Estimates for ideal, clean interfaces

compound; functional; remark; interfacial work of separation [J m⁻²]
cubic Co2MnGa(100)/rock-salt MgO(100); ML-estimated r2SCAN+rVV10; this method failed a lab check: work of separation; 1.8
β′-TaRu(101)/hcp Os(10-11); ML-estimated r2SCAN+rVV10; -; 6.4